Calculated results with some random noise added

* wurtzite AlN [P63mc], B on the Al sublattice and the Al monovacancy on neighbouring sites: approximate HSE06 (remark: B_Al–v_Al can rearrange into a lower defect; v_Al can rearrange into a lower defect) binding energy (positive if they attract) (between neutral defects) 0.87 eV
* Ga2O3 [C2/m], N(O) diffusing via V(O) with charge -1, β-phase: approximate r2SCAN long-range migration barrier (along [0 1 0]) 3.94 eV
* zinc-blende GaAs, As vacancy: approximate HSE06 (remark: v_As can rearrange into a lower defect) (+3/+1) level measured from the valence band maximum 0.14 eV
* Hf0.5Zr0.5O2 in hafnia's polar orthorhombic form, with Hf and Zr in alternate (001) planes, complex of a vacant Hf site and the O vacancy: approximate HSE06 -2/-3 level relative to the VBM 5.09 eV
* wurtzite GaN [P63mc], Mn on Ga's site next to Sn on Ga's site: approximate HSE06 energy gain upon Mn_Ga(-1) + Sn_Ga(+1) → Mn_Ga–Sn_Ga(0) 0.6 eV
* ZrSiO4 [I41/amd], substitutional Y on the Zr site in the first coordination shell of Y occupying one Zr site: approximate HSE06 binding energy of the pair in charge state 0 0.33 eV
* α-Al2O3, complex of a Ga atom occupying an Al site and Ga at an Al site: approximate HSE06 (+1/0) level measured from the valence band maximum 0.02 eV
* 4H-SiC, Ge on Si's site next to S on C's site: approximate HSE06 position of the +2/+1 level above the VBM 2.67 eV
* bixbyite In2O3, F in place of one O atom next to a vacancy on the O site: approximate HSE06 energy gain upon F_O(+1) + v_O(+1) + e⁻ → F_O–v_O(+1) -0.05 eV
* monoclinic HfO2, nearest-neighbor pair of Ti substituting for Hf and a N atom occupying an O site: approximate HSE06 binding energy (positive if they attract) (N_O(-1) + Ti_Hf(-2) → N_O–Ti_Hf(-3)) -1.23 eV
* β-Si3N4 [P63/m], complex of C in place of one Si atom and Mg substituting for Si: approximate HSE06 -1/-2 level relative to the VBM 2.16 eV
* MgO [Fm-3m], Ga_Mg substitution beside a boron atom occupying a magnesium site: approximate HSE06 charge-conserving binding energy for B_Mg(+1) + Ga_Mg(+1) → B_Mg–Ga_Mg(+2) -0.31 eV
* alpha-quartz SiO2, Ga in place of one Si atom beside a B_Si substitution: approximate HSE06 (remark: the host may rearrange around B_Si–Ga_Si(0)) binding energy, neutral complex from neutral partners 1.76 eV
* romarchite (SnO), complex of one Na atom in place of a host Sn atom and one Na atom in place of a host Sn atom at nearest-neighbour separation: approximate HSE06 binding energy evaluated at the valence band's top -0.15 eV
* diamond cubic Si [Fd-3m], 1NN complex of interstitial C with Zn substituting for Si: approximate HSE06 (remark: Zn_Si–C_i(0) can rearrange into a lower defect; Zn_Si–C_i(0) has rearranged away from the named sites; the host may rearrange around Zn_Si–C_i(0); Zn_Si–C_i can rearrange into a lower defect) binding energy (positive if they attract) (Zn_Si(-1) + C_i(+1) → Zn_Si–C_i(0)) 1.6 eV
* bixbyite Sc2O3, Mg_Sc-H_i complex: approximate HSE06 energy gain upon Mg_Sc(0) + H_i(+1) → Mg_Sc–H_i(+1) 0.34 eV